{"compound": "Ca2TiS4", "space_group": "Pbam", "method": "ML-r²SCAN+rVV10", "electron effective mass [m0]": 1.01}
{"compound": "monoclinic GaRhLa2O6", "space_group": "#14", "method": "ML-r²SCAN+U", "electron effective mass [m0]": 1.27}